Estimated by a model fitted to DFT

We ran estimated r²SCAN+rVV10 on MoSe2(0001) (P63/mmc) on a Cu2HgGeS4(001) (I-42m) substrate and found that its work of separation is 0.35 J/m².
We ran estimated r²SCAN+rVV10 on an Ag(001)/ZnO(11−20) stack (remark: this method failed a lab check: a work of adhesion's change between two substrates) and found that its work of separation is 1.04 J/m².
We ran estimated r²SCAN+rVV10 on Mo(110) (Im-3m) on a TaN(11-20) (P-6m2) substrate and found that its work of separation is 4.45 J/m².
We ran estimated r²SCAN+rVV10 on Ar(111) (Fm-3m) on a Na2Se(111) (Fm-3m) substrate and found that its work of separation is 0.06 J/m².